Surrogate-model predictions

With estimated r²SCAN+rVV10, we obtain for YRh2 (100) on a CsCl (100) substrate (remark: this method failed a lab check: work of separation) a work of interfacial separation of 0.7 J/m². With estimated r²SCAN+rVV10, we obtain for YGe (010) on a Cu2S (100) substrate (remark: this method failed a lab check: work of separation) a work of interfacial separation of 1.8 J/m². With estimated r²SCAN+rVV10, we obtain for P42/mnm MoO2(100) on Pnma Sr2Sn(100) (remark: this method failed a lab check: work of separation) a work of interfacial separation of 1.59 J/m². With estimated r²SCAN+rVV10, we obtain for LaRh (010) on a Co2MnAl (100) substrate a work of interfacial separation of 3.02 J/m².